A fitted model's guesses for known or invented materials (not first-principles results)

At the ML-r²SCAN level, Be and Si on each other's sites in Be2SiO4 (Pnma) (charge: 0) shows an energy cost of swapping two nearby atoms of 2.3 eV.
At the ML-r²SCAN level, the Nd_Mo + Mo_Nd antisite pair in orthorhombic Nd2Mo3O12 (Pba2, No. 32) (charge: 0) shows an energy cost of swapping two nearby atoms of 5.4 eV.
According to ML-r2SCAN+rVV10, the Ga_Be + Be_Ga antisite pair in tetragonal BeGa2S4 (I-42m, No. 121) (charge: 0) has an energy cost of swapping two nearby atoms of 0.5 eV.
According to ML-r²SCAN, the Cu_Te + Te_Cu antisite pair in tetragonal Y5Cu2Te (I4/mcm, No. 140) (charge: 0) has an energy cost of swapping two nearby atoms of 1.2 eV.
At the ML-r2SCAN+rVV10 level, the Sb_Tb + Tb_Sb antisite pair in trigonal Cs6TbBi8Sb (P3m1, No. 156) (charge: 0) shows an energy cost of swapping two nearby atoms of 1.6 eV.
At the ML-r²SCAN level, the Ag_Zn + Zn_Ag antisite pair in triclinic AgZnBiS3 (P-1, No. 2) (charge: 0) shows an energy cost of swapping two nearby atoms of 0.4 eV.
According to ML-r²SCAN, the Si_Ca + Ca_Si antisite pair in trigonal BaCaSi (P3m1, No. 156) (charge: 0) has an energy cost of swapping two nearby atoms of 3.3 eV.
At the ML-r²SCAN level, Ir and Zr on each other's sites in ZrIr3 (P63/mmc) (charge: 0) shows an energy cost of swapping two nearby atoms of 3.2 eV.
According to ML-r²SCAN, the In_Y + Y_In antisite pair in hexagonal YIn3 (P63/mmc, No. 194) (charge: 0) has an energy cost of swapping two nearby atoms of 2.1 eV.
At the ML-r²SCAN level, the Ir_C + C_Ir antisite pair in tetragonal Sc6Ga8Ir2C9 (P4/nmm, No. 129) (charge: 0) shows an energy cost of swapping two nearby atoms of 1.4 eV.
According to ML-r²SCAN, the Cu_Al + Al_Cu antisite pair in tetragonal Zr2Cu2Al (P4/mbm, No. 127) (charge: 0) has an energy cost of swapping two nearby atoms of 1.1 eV.
At the ML-r²SCAN level, the Si_Pt + Pt_Si antisite pair in tetragonal BaPt2Si2 (P-4m2, No. 115) (charge: 0) shows an energy cost of swapping two nearby atoms of 1.1 eV.
At the ML-r²SCAN level, the Mn_Mo + Mo_Mn antisite pair in monoclinic Mn4Mo3WO16 (P21/c, No. 14) (charge: 0) shows an energy cost of swapping two nearby atoms of 2.7 eV.
At the ML-r²SCAN level, the Ba_Pd + Pd_Ba antisite pair in orthorhombic CaPd2Ba10 (Fmmm, No. 69) (charge: 0) shows an energy cost of swapping two nearby atoms of 1.8 eV.
According to ML-r²SCAN, the Ni_Ag + Ag_Ni antisite pair in orthorhombic Y2Ni2Ag3 (Cmmm, No. 65) (charge: 0) has an energy cost of swapping two nearby atoms of 0.4 eV.
According to ML-r2SCAN+rVV10, N and O on each other's sites in C2H5CuN3O4RuS (P-1) (charge: 0) has an energy cost of swapping two nearby atoms of 1.3 eV.
At the ML-r²SCAN level, the Ag_Ca + Ca_Ag antisite pair in tetragonal Ag2CaSnS4 (I-4, No. 82) (charge: 0) shows an energy cost of swapping two nearby atoms of 0.2 eV.
At the ML-r2SCAN+rVV10 level, the Ga_In + In_Ga antisite pair in cubic In3GaAs4 (P-43m, No. 215) (charge: 0) shows an energy cost of swapping two nearby atoms of -0.1 eV.
At the ML-r²SCAN level, As and Mg on each other's sites in Sr2Mg2As2Se (R-3m) (charge: 0) shows an energy cost of swapping two nearby atoms of 5.0 eV.
At the ML-r2SCAN+rVV10 level, the P_Si + Si_P antisite pair in monoclinic Pr4SiP2Se (P2/m, No. 10) (charge: 0) shows an energy cost of swapping two nearby atoms of 0.0 eV.
According to ML-r²SCAN, the W_Ta + Ta_W antisite pair in monoclinic TaWN2 (C2/m, No. 12) (charge: 0) has an energy cost of swapping two nearby atoms of -0.1 eV.
According to ML-r2SCAN+U, the Fe–V antisite pair in monoclinic CaGdFeVO6 (Pc, No. 7) (charge: 0) has an energy cost of swapping two nearby atoms of 0.0 eV.
At the ML-r²SCAN level, the Cd_Ag + Ag_Cd antisite pair in monoclinic Ag2CdGeSeS3 (Cm, No. 8) (charge: 0) shows an energy cost of swapping two nearby atoms of 0.2 eV.
At the ML-r²SCAN level, the Ge_Ru + Ru_Ge antisite pair in low-temperature Ru2Ge3 (charge: 0) shows an energy cost of swapping two nearby atoms of 4.6 eV.